# Predictions of a model fitted to DFT for possibly hypothetical materials (not calculations)

1. Sc₄NS₂ (#65): ML-hybrid DFT (HSE06) predicted E_gap 0.00 eV
2. calcium zinc oxide (CaZn₂O₃) (#38): ML-hybrid DFT (HSE06) predicted E_gap 3.08 eV
3. Cs3KNa8(CoS3)4 (Pmm2): ML-GW (G₀W₀@r2SCAN) predicted E_gap 1.66 eV
4. K3NaZn2F9 (P-3m1): ML-hybrid DFT (HSE06) predicted E_gap 0.00 eV
5. KCrZrS4 (P3): ML-hybrid DFT (HSE06) predicted E_gap 2.17 eV
6. SrP(CO₃)₂ (#160): ML-GW (G₀W₀@r2SCAN) predicted E_gap 6.22 eV
7. titanium niobium oxide (Ti₅Nb₂O₁₄) (#65): ML-hybrid DFT (HSE06) predicted E_gap 0.06 eV
8. barium palladium bismuth phosphide (BaPd₂BiP) (#129): ML-hybrid DFT (HSE06) predicted E_gap 0.00 eV